Output of a DFT surrogate for possibly hypothetical materials.

1. vanadium gallium carbide (V₄GaC₃) in P6₃/mmc, #194: ML-r2SCAN meta-GGA C44 175 GPa
2. V-Cr-Cu compound VCrCu₄ in P4/mmm, #123: ML-r2SCAN meta-GGA C44 107 GPa
3. TlSiTe₃ in Cc, #9: ML-r2SCAN+rVV10 C44 7 GPa
4. Ni-Be compound Ni₂Be₅ in P6/mmm, #191: ML-r2SCAN meta-GGA C44 108 GPa
5. Cu-Au-Al compound CuAu₂Al₆ in Immm, #71: ML-r2SCAN meta-GGA C44 62 GPa
6. W₄PdNb₉Be₇Ta₆ in P-3m1, #164: ML-r2SCAN meta-GGA C44 74 GPa
7. Sc-Ir-Al compound Sc₅IrAl₄ in P4/mmm, #123: ML-r2SCAN meta-GGA C44 88 GPa
8. Ba₃LaSb₃O₉ in R-3, #148: ML-r2SCAN+U C44 25 GPa